At the ML-DFT (r2SCAN) level, AlGa14Pd2Pb7 [P4/mmm] shows an imaginary part of the interband dielectric function at 0.5 eV of 159.
At the ML-DFT (r2SCAN) level, Ba2In6MnBi [R-3m] shows an imaginary part of the interband dielectric function at 0.5 eV of 71.
According to ML-DFT (r2SCAN), Hf4TaTi8SnMo2 [P2_1] has an imaginary part of the interband dielectric function at 0.5 eV of 96.
At the ML-r2SCAN+rVV10 level, Ca3ZnTe2 [Immm] shows an imaginary part of the interband dielectric function at 0.5 eV of 9.
At the ML-DFT (r2SCAN) level, NiIrPdGa [I-4m2] shows an imaginary part of the interband dielectric function at 0.5 eV of 59.
According to ML-r2SCAN+rVV10, Mg4In4N7 [P4/n] has an imaginary part of the interband dielectric function at 0.5 eV of 6.
According to ML-DFT (r2SCAN), CaIr2GaP [P4/nmm] has an imaginary part of the interband dielectric function at 0.5 eV of 44.
According to ML-DFT (r2SCAN), Cr4PS3 [Pm-3m] has an imaginary part of the interband dielectric function at 0.5 eV of 33.
At the ML-DFT (r2SCAN) level, Ba2Zn2Sn5 [P4/mmm] shows an imaginary part of the interband dielectric function at 0.5 eV of 92.
According to ML-DFT (r2SCAN), AuNi2Ir2 [Immm] has an imaginary part of the interband dielectric function at 0.5 eV of 158.
According to ML-DFT (r2SCAN), LaPbSi [Cmcm] has an imaginary part of the interband dielectric function at 0.5 eV of 50.
According to ML-DFT (r2SCAN), Y6As2N [P21/c] has an imaginary part of the interband dielectric function at 0.5 eV of 39.
At the ML-DFT (r2SCAN) level, Ti5C4N [Immm] shows an imaginary part of the interband dielectric function at 0.5 eV of 20.
At the ML-DFT (r2SCAN) level, V12Re3Ru [Pm-3m] shows an imaginary part of the interband dielectric function at 0.5 eV of 76.
According to ML-r2SCAN+rVV10, Ba7SrBi7Pt9 [P321] has an imaginary part of the interband dielectric function at 0.5 eV of 26.
According to ML-DFT (r2SCAN), Tb4Ir7Ge6 [Im-3m] has an imaginary part of the interband dielectric function at 0.5 eV of 22.
According to ML-DFT (r2SCAN), Mg3Zn2 [P4_32_12] has an imaginary part of the interband dielectric function at 0.5 eV of 155.
At the ML-DFT (r2SCAN) level, BaNi2Cu [R-3m] shows an imaginary part of the interband dielectric function at 0.5 eV of 20.
According to ML-DFT (r2SCAN), Ni3Cu2Ga [I4/mmm] has an imaginary part of the interband dielectric function at 0.5 eV of 48.
According to ML-r2SCAN+rVV10, Sr6ZnBi2 [P-62m] has an imaginary part of the interband dielectric function at 0.5 eV of 16.
According to ML-DFT (r2SCAN), SrRhPdSi2 [I-4m2] has an imaginary part of the interband dielectric function at 0.5 eV of 56.
At the ML-DFT (r2SCAN) level, UZrP2 [R-3m] shows an imaginary part of the interband dielectric function at 0.5 eV of 45.
At the ML-DFT (r2SCAN) level, Y2RuP [P2_1/m] shows an imaginary part of the interband dielectric function at 0.5 eV of 39.
According to ML-DFT (r2SCAN), Rh3Pd7P2 [Cmmm] has an imaginary part of the interband dielectric function at 0.5 eV of 96.